Estimated by a model fitted to DFT

Q: What does ML-estimated HSE06 give for a Zr–Mn defect pair (Zr_Hf–Mn_i) in baddeleyite-type HfO2?
A: The complex binding energy (positive if bound) for (Zr_Hf-Mn_i)¹⁺ formed from Zr_Hf⁰ + Mn_i¹⁺ is 0.08 eV.

Task: estimate the ML-predicted HSE06 result for Na on Si's site next to P on Si's site in 4H-SiC (P63mc).
Answer: complex binding energy (positive if bound) for (Na_Si-P_Si)²⁻ formed from Na_Si³⁻ + P_Si¹⁺ 1.42 eV

Q: What does ML-estimated HSE06 give for a Cd–Si defect pair (Cd_Ga–Si_Ga) in monoclinic Ga2O3?
A: The complex binding energy (positive if bound) for (Cd_Ga-Si_Ga)⁰ formed from Cd_Ga¹⁻ + Si_Ga¹⁺ is 0.57 eV.

Task: estimate the ML-estimated HSE06 result for an As–O defect pair (As_Si–O_Si) in Si.
Answer: complex binding energy (positive if bound) for (As_Si-O_Si)⁰ formed from As_Si¹⁺ + O_Si¹⁻ 1.62 eV